- CaCr2CuF14Sr2 (C2/c): ML-r²SCAN+U (remark: without LO-TO splitting) highest phonon wavenumber at q = 0 (without LO–TO splitting) 603 cm-1
- La3NdY4O12 (P63): ML-r2SCAN (remark: without LO-TO splitting) highest phonon wavenumber at q = 0 (without LO–TO splitting) 611 cm-1
- Ba3Br4EuF4 (P4mm): ML-r2SCAN (remark: without LO-TO splitting) highest phonon wavenumber at q = 0 (without LO–TO splitting) 283 cm-1
- Ag2As2Mn15NdSi3 (C2/m): ML-r2SCAN (remark: without LO-TO splitting) highest phonon wavenumber at q = 0 (without LO–TO splitting) 336 cm-1
- LiMg6O8Sc (Fm-3m): ML-r²SCAN+rVV10 (remark: without LO-TO splitting) highest phonon wavenumber at q = 0 (without LO–TO splitting) 660 cm-1
- BiGaPt2Ti2 (P3_121): ML-r2SCAN (remark: without LO-TO splitting) highest phonon wavenumber at q = 0 (without LO–TO splitting) 256 cm-1
- Ba8V6O19 (C2): ML-r²SCAN+U (remark: without LO-TO splitting) highest phonon wavenumber at q = 0 (without LO–TO splitting) 794 cm-1
- AgNaO3Th (Cmcm): ML-r²SCAN+rVV10 (remark: without LO-TO splitting) highest phonon wavenumber at q = 0 (without LO–TO splitting) 626 cm-1
- KNaSb2O6 (P-1): ML-B3LYP (remark: without LO-TO splitting) highest phonon wavenumber at q = 0 (without LO–TO splitting) 757 cm-1
- C13H16N2O2S (P-1): ML-r2SCAN (remark: without LO-TO splitting) highest phonon wavenumber at q = 0 (without LO–TO splitting) 3195 cm-1
- CaCd2Hg2Se5 (I-4m2): ML-r²SCAN+rVV10 (remark: without LO-TO splitting) highest phonon wavenumber at q = 0 (without LO–TO splitting) 246 cm-1
- MgMnTeO6 (P-31c): ML-r²SCAN+U (remark: without LO-TO splitting) highest phonon wavenumber at q = 0 (without LO–TO splitting) 728 cm-1
- AlCoSc (Pnma): ML-r2SCAN (remark: without LO-TO splitting) highest phonon wavenumber at q = 0 (without LO–TO splitting) 345 cm-1
- GdO4Ru (P-1): ML-r2SCAN (remark: without LO-TO splitting) highest phonon wavenumber at q = 0 (without LO–TO splitting) 753 cm-1
- As3Mo2Se12 (I-42m): ML-r²SCAN+U (remark: without LO-TO splitting) highest phonon wavenumber at q = 0 (without LO–TO splitting) 321 cm-1
- TiOs3O8 (Ia-3): ML-HSEsol (remark: without LO-TO splitting) highest phonon wavenumber at q = 0 (without LO–TO splitting) 759 cm-1
- K3MnO3Se (R3c): ML-r2SCAN (remark: without LO-TO splitting) highest phonon wavenumber at q = 0 (without LO–TO splitting) 808 cm-1
- Ni3TiTe4 (P-43m): ML-r2SCAN (remark: without LO-TO splitting) highest phonon wavenumber at q = 0 (without LO–TO splitting) 282 cm-1
- K2Hf3OF12 (R-3m): ML-r2SCAN (remark: without LO-TO splitting) highest phonon wavenumber at q = 0 (without LO–TO splitting) 673 cm-1
- NaO6PtSr3 (R-3c): ML-PBEsol+U (remark: without LO-TO splitting) highest phonon wavenumber at q = 0 (without LO–TO splitting) 600 cm-1
- BaH2O6Se2 (P-1): ML-r²SCAN+rVV10 (remark: without LO-TO splitting) highest phonon wavenumber at q = 0 (without LO–TO splitting) 3239 cm-1
- CeO12V4 (I4_1/acd): ML-HSE06 (remark: without LO-TO splitting) highest phonon wavenumber at q = 0 (without LO–TO splitting) 1070 cm-1
- LiO12SbTe3 (P2): ML-r2SCAN (remark: without LO-TO splitting) highest phonon wavenumber at q = 0 (without LO–TO splitting) 856 cm-1
- InP3Rb6S14 (Cm): ML-r²SCAN+rVV10 (remark: without LO-TO splitting) highest phonon wavenumber at q = 0 (without LO–TO splitting) 620 cm-1
- Cs2MgS3 (P2/c): ML-r²SCAN+rVV10 (remark: without LO-TO splitting) highest phonon wavenumber at q = 0 (without LO–TO splitting) 512 cm-1
- TeIn2S4 (P4/nnc): ML-r2SCAN (remark: without LO-TO splitting) highest phonon wavenumber at q = 0 (without LO–TO splitting) 362 cm-1
- BBa3O3P (P6_3/mmc): ML-r2SCAN (remark: without LO-TO splitting) highest phonon wavenumber at q = 0 (without LO–TO splitting) 1174 cm-1
- FeP4O11 (iron(II) ultraphosphate) (P2_1/c): ML-r²SCAN+U (remark: without LO-TO splitting) highest phonon wavenumber at q = 0 (without LO–TO splitting) 1383 cm-1
- F5K2Ni (P2_12_12_1): ML-r²SCAN+U (remark: without LO-TO splitting) highest phonon wavenumber at q = 0 (without LO–TO splitting) 600 cm-1
- Ca3Ni2O10TiV (R-3c): ML-PBEsol+U (remark: without LO-TO splitting) highest phonon wavenumber at q = 0 (without LO–TO splitting) 790 cm-1
- Ag2BeO7V2 (P-42_1m): ML-r²SCAN+U (remark: without LO-TO splitting) highest phonon wavenumber at q = 0 (without LO–TO splitting) 979 cm-1
- O3PdSmTl (C2/m): ML-r2SCAN (remark: without LO-TO splitting) highest phonon wavenumber at q = 0 (without LO–TO splitting) 630 cm-1